Machine-learning estimates, not calculations

La on Hf's site next to S on O's site in polar orthorhombic HfO2 was studied in ML-HSE06, where its pair binding energy at total charge +1 equals 0.81 eV.
Within surrogate HSE06, the Sc-on-Zr substitution adjacent to the In_Zr substitutional defect in monoclinic ZrO2 is found to have a binding energy (Fermi level at the host's own trapped hole's level) of 0.61 eV.
Substitutional Ca on the Ga site as a nearest neighbour of the Cd_Ga substitutional defect in beta-Ga2O3 (space group C2/m) was studied in ML-estimated HSE06, where its binding energy for Ca_Ga(-1) + Cd_Ga(-1) → Ca_Ga–Cd_Ga(-2) equals -0.44 eV.
Within estimated HSE06, I on As's site next to interstitial N in cubic BAs (space group F-43m) is found to have a binding energy (positive if they attract) (I_As(+2) + N_i(-1) → I_As–N_i(+1)) of 1.51 eV.